Predictions of a model fitted to DFT (not calculations)

C12H12O3SeW (P-1) was studied in ML-r2SCAN+rVV10 shifted to the HSE06 gap, where its estimated offset of the absorption onset above the band gap equals 0.038 eV.
ThIr (No. 221) was studied in ML-r2SCAN, where its absolute DOS spin polarization at EF equals 8.4 %.
AgCdF₆ (No. 14) (at 300 K) was studied in ML-r2SCAN+U, where its Cv-weighted anharmonic phonon linewidth as % of frequency equals 4.44.
NaNpMo₂O₈ (No. 82) was studied in ML-r2SCAN shifted to the HSE06 gap, where its birefringence in the long-wavelength limit equals 0.130.